Machine-learning estimates for materials that may not exist (not simulated directly)

R3c LiNbO3(11-20) on Pmc21 InGaN2(110) [wurtzite (10-10)]
functional: ML-r2SCAN+rVV10 with HSE06 band edges
valence band step from InGaN2 to LiNbO3: -2.4 eV

film of CuAlO2 (01-12) [R-3m] on ZrOS (110) [P2_13]
functional: ML-r2SCAN+rVV10 with HSE06 band edges
valence band step from ZrOS to CuAlO2: 0.7 eV

C2/c Ba2ZnO3(001) on P63mc BeO(11-20)
functional: ML-r2SCAN+rVV10 with HSE06 band edges
valence band step from BeO to Ba2ZnO3: 1.4 eV

P42/mnm TiO2(100) on P63/mmc MoTe2(0001), fit 2
functional: ML-r2SCAN+rVV10 with HSE06 band edges
valence band step from MoTe2 to TiO2: -2.7 eV

film of GdTaO4 (010) [P2/c] on Mg2Sn (111) [Fm-3m]
functional: ML-r2SCAN+rVV10 with HSE06 band edges
remark: 4f levels left out
valence band step from Mg2Sn to GdTaO4: -5.4 eV

film of YScO3 (100) [Pnma] on SmSF (001) [P4/nmm]
functional: ML-r2SCAN+rVV10 with HSE06 band edges
remark: 4f levels left out
valence band step from SmSF to YScO3: -1.3 eV

film of PbCl2 (100) [Pnma] on HfO2 (100) [P4_2/nmc]
functional: ML-r2SCAN+rVV10 with HSE06 band edges
valence band step from HfO2 to PbCl2: 0.0 eV

film of Bi2OS2 (001) [P4/nmm] on CaO (100) [Fm-3m]
functional: ML-r2SCAN+rVV10 with HSE06 band edges
valence band step from CaO to Bi2OS2: 0.5 eV

R-3m RbTmS2(0001) on P63/mmc WSe2(0001)
functional: ML-r2SCAN+rVV10 with HSE06 band edges
remark: 4f levels left out
valence band step from WSe2 to RbTmS2: 0.9 eV

Fm-3m NaH(100) on R-3m Sr3V2O8(0001)
functional: ML-r2SCAN+rVV10 with HSE06 band edges
valence band step from Sr3V2O8 to NaH: 1.8 eV

film of Mg3Sb2 (0001) [P-3m1] on Bi2OS2 (001) [P4/nmm]
functional: ML-r2SCAN+rVV10 with HSE06 band edges
valence band step from Bi2OS2 to Mg3Sb2: 1.5 eV

film of LaBO3 (100) [Pnma] on CuGaSe2 (101) [I-42d], coincidence cell 2
functional: ML-r2SCAN+rVV10 with HSE06 band edges
valence band step from CuGaSe2 to LaBO3: -2.7 eV

film of MgSb2O6 (100) [P4_2/mnm] on Ge (111) [Fd-3m]
functional: ML-r2SCAN+rVV10 with HSE06 band edges
valence band step from Ge to MgSb2O6: -3.2 eV

film of TiO2 (101) [I4_1/amd] on Sr2SnS4 (100) [Ama2], coincidence cell 2
functional: ML-r2SCAN+rVV10 with HSE06 band edges
valence band step from Sr2SnS4 to TiO2: -1.9 eV

film of Mg2NF (001) [I4_1/amd] on SnTe (100) [Fm-3m]
functional: ML-r2SCAN+rVV10 with HSE06 band edges
valence band step from SnTe to Mg2NF: -1.9 eV

Fm-3m CaS(100) on Fddd RuAl2(001)
functional: ML-r2SCAN+rVV10 with HSE06 band edges
valence band step from RuAl2 to CaS: -2.7 eV